1. Ba5N8Sn2W (space group P21/m), (001) surface: ML-r²SCAN surface energy 0.64 J/m^2
2. C6Hf7TiTl2 (space group P-31m), (11-21) surface: ML-r²SCAN surface energy 1.95 J/m^2
3. Ga4P6Ta7 (space group C2/m), (001) surface: ML-r²SCAN surface energy 1.00 J/m^2
4. O11Sn6 (space group Pmm2), (100) surface: ML-r²SCAN surface energy 0.82 J/m^2
5. CaGe4O12Sc2 (space group Fmmm), (011) surface: ML-r²SCAN surface energy 1.17 J/m^2
6. AlLa4Se3 (space group Pm-3m), (100) surface: ML-r²SCAN surface energy 0.61 J/m^2
7. Li3Sb (space group Pmmn), (100) surface: ML-r²SCAN surface energy 0.50 J/m^2
8. InMgPd (space group F-43m), (110) surface: ML-r2SCAN+rVV10 surface energy 1.09 J/m^2